# Predictions of a model fitted to DFT for real and hypothetical materials (not calculations)

rhombohedral Na$_{3}$YbCd$_{2}$AgBrCl$_{10}$ (R-3m, no. 166)
functional: ML-r²SCAN+rVV10
electron effective mass along [001]: 16.5 m₀

hexagonal LaThCl$_{6}$ (P-6, no. 174)
functional: ML-r²SCAN+U
electron effective mass along [001]: 7.7 m₀

Sc3CNCl2 (R3m)
functional: ML-r²SCAN+rVV10
electron effective mass along [001]: 3.8 m₀

BaLa4Al4TiS15 (Cmmm)
functional: ML-r2SCAN
electron effective mass along [001]: 4.1 m₀

monoclinic C$_{7}$F$_{11}$Cl$_{4}$N$_{2}$Y (C2/c, no. 15)
functional: ML-r²SCAN+rVV10
electron effective mass along [001]: 5.5 m₀

monoclinic K$_{3}$NaNp$_{2}$Te$_{3}$Se$_{3}$ (C2/m, no. 12)
functional: ML-r²SCAN+rVV10
electron effective mass along [001]: 10.8 m₀

orthorhombic CsKMg$_{2}$AsP (Amm2, no. 38)
functional: ML-r²SCAN+rVV10
electron effective mass along [001]: 0.34 m₀

monoclinic Ca$_{3}$CrMo$_{2}$O$_{12}$ (P2$_{1}$/c, no. 14)
functional: ML-r2SCAN
electron effective mass along [001]: 13.5 m₀

triclinic IrGe$_{4}$As$_{3}$ (P1, no. 1)
functional: ML-r²SCAN+rVV10
electron effective mass along [001]: 0.234 m₀

Ca2Ag2USe6 (C2/m)
functional: ML-r²SCAN+rVV10
electron effective mass along [001]: 16.6 m₀

tetragonal Rb$_{2}$SnBr$_{5}$Cl (I4mm, no. 107)
functional: ML-r²SCAN+rVV10
electron effective mass along [001]: 0.43 m₀

tetragonal Y$_{3}$ScAg$_{4}$S$_{4}$O$_{4}$ (P4/nmm, no. 129)
functional: ML-r2SCAN
electron effective mass along [001]: 0.51 m₀

NdSc4WO10 (Pmm2)
functional: ML-r2SCAN
electron effective mass along [001]: 3.0 m₀

tetragonal Rb$_{2}$HgSiSe$_{4}$ (I-42m, no. 121)
functional: ML-r²SCAN+rVV10
electron effective mass along [001]: 0.34 m₀

orthorhombic BeCl$_{2}$ (Ibam, no. 72)
functional: ML-r²SCAN+rVV10
electron effective mass along [001]: 0.60 m₀

CsNaCu2Cl4F2 (I4/mcm)
functional: ML-r2SCAN
electron effective mass along [001]: 8.0 m₀

rhombohedral Na$_{3}$Nb$_{5}$Tl$_{2}$O$_{15}$ (R-3, no. 148)
functional: ML-r2SCAN
electron effective mass along [001]: 4.5 m₀

trigonal LiCeZnAs$_{2}$ (P3m1, no. 156)
functional: ML-r2SCAN
electron effective mass along [001]: 1.53 m₀

Cs3K4Li3Br10 (Immm)
functional: ML-r²SCAN+rVV10
electron effective mass along [001]: 0.43 m₀

rhombohedral Ba$_{2}$SbScO$_{6}$ (R-3, no. 148)
functional: ML-r2SCAN
electron effective mass along [001]: 0.63 m₀

tetragonal Mg$_{2}$TeSe (P-4m2, no. 115)
functional: ML-r²SCAN+rVV10
electron effective mass along [001]: 0.237 m₀

hexagonal Ba$_{2}$GaTaO$_{6}$ (P6$_{3}$/mmc, no. 194)
functional: ML-r2SCAN
electron effective mass along [001]: 1.40 m₀

monoclinic Rb$_{23}$La$_{7}$GeF$_{48}$ (C2/m, no. 12)
functional: ML-r2SCAN
electron effective mass along [001]: 0.70 m₀

orthorhombic Ra$_{3}$Ni$_{2}$O$_{5}$ (Immm, no. 71)
functional: ML-r²SCAN+U
electron effective mass along [001]: 4.7 m₀